compound & space group & method & band-gap shift per unit pressure [meV/GPa] \\
\hline
Ba3Cr2Se3S4 & P63, hexagonal & ML-r2SCAN+rVV10 & -18 \\
Na3RhCl6 (sodium rhodium chloride) & P-31c, trigonal & ML-r2SCAN+rVV10 & 6 \\
Ca4Ta2O9 (calcium tantalum oxide) & P-1, triclinic & ML-DFT-r2SCAN & 9 \\
Ba4Ni3O8 & Cmmm & ML-r2SCAN+U & 1 \\
SrYS2O8 & I-4, tetragonal & ML-r2SCAN+U & 23 \\
La2Se2S & Cmc21, orthorhombic & ML-r2SCAN+rVV10 & -44 \\
Ca6Ac3Re2Se2O21 & P-1, triclinic & ML-DFT-r2SCAN & -6 \\
Cr(SeO3)2 & P21/c, monoclinic & ML-r2SCAN+U & 5 \\
RbCeZnTe3 (rubidium cerium zinc telluride) & I41/a, tetragonal & ML-r2SCAN+rVV10 & -29 \\
Be2V2O7 & C2/m & ML-DFT-r2SCAN & 6 \\
SrCaZr2N4 (strontium calcium zirconium nitride) & P4mm, tetragonal & ML-DFT-r2SCAN & -11 \\
C7H6BeTi4Ga2 & P21/c, monoclinic & ML-r2SCAN+rVV10 & -9 \\